ML-r2SCAN+rVV10 with HSE06 band edges predicts that an α-Ta (100) contact on anosovite-type Ta3N5 (001) (remark: this method failed a lab check) has an n-type Schottky barrier height of 0.1 eV.